Machine-learning estimates, not calculations

Te migration by the vacancy mechanism in C (Fd-3m) (diamond-cubic, on C's site, paired with a vacancy of C, charge -1) was studied in ML-estimated r2SCAN, where its hopping barrier for long-range diffusion equals 10.22 eV.

Within ML-estimated r2SCAN, Bi_C + V_C complex in the -1 charge state in SiC (4H) is found to have a long-range migration barrier of 5.43 eV.